Approximate values: calculated results with some random noise added.

Our approximate r2SCAN estimate of the segregation energy E_seg from the GaN interior for substitutional P on the N site at the Al0.25Ga0.75N/GaN(0001) interface (2.85 × 10¹⁴ atoms per square centimeter) is 0.0 eV.
Modelling the Si/Si0.75Ge0.25(001) heterojunction with Na incorporated interstitially at the interface (0.83 × 10¹⁴ atoms per square centimeter) (remark: the alloy is an ordered stand-in) with approximate r2SCAN, one finds that the interfacial segregation energy (Si bulk reference) is about -0.1 eV.
For Ge in place of Ga or In at the interface of In0.5Ga0.5As on InP(001) (1.43×10¹⁴ per cm²), we find the approximate HSE06 segregation energy E_seg from the InP interior to be about -0.2 eV.
Note on antimony substituted for germanium or silicon at the interface of Si0.5Ge0.5 grown on Si(111) (1.95 × 10¹⁴ atoms per square centimeter) (remark: the alloy is an ordered stand-in): segregation energy E_seg from the Si0.5Ge0.5 interior with approximate r2SCAN is -0.11 eV.
The approximate HSE06 segregation energy E_seg from the InP interior for the Bi-on-As or Bi-on-P substitutional defect at the interface of In0.5Al0.5As on (001) InP (1.43 × 10¹⁴ atoms per square centimeter) is -0.1 eV.
Modelling Pb in place of Ge or Si at the interface of Si0.5Ge0.5 on Si(111) (1.95×10¹⁴ per cm²) (remark: the alloy is an ordered stand-in) with approximate HSE06, one finds that the segregation energy E_seg from the Si0.5Ge0.5 interior is about -0.1 eV.
With exchange and correlation described by approximate r2SCAN, the interfacial segregation energy (Ge bulk reference) for Te in place of Ge at the interface of GaAs on Ge(110) (1.46×10¹⁴ per cm²) is about -0.29 eV.
System: magnesium substituted for germanium or silicon at the interface of Si0.75Ge0.25 grown on Si(110) (1.19 × 10¹⁴ atoms per square centimeter) (remark: another sort of site lies lower; the alloy is an ordered stand-in); functional: approximate r2SCAN; segregation energy E_seg from the Si0.75Ge0.25 interior: 0.1 eV.
We report the approximate r2SCAN segregation energy E_seg from the GaAs interior for Bi in place of As at the interface of Al0.25Ga0.75As on GaAs(001) (0.78×10¹⁴ per cm²) as 0.0 eV.
With exchange and correlation described by approximate r2SCAN, the segregation energy E_seg from the GaAs interior for Cd in place of Al or Ga at the interface of Al0.5Ga0.5As on GaAs(001) (0.78×10¹⁴ per cm²) is -0.02 eV.
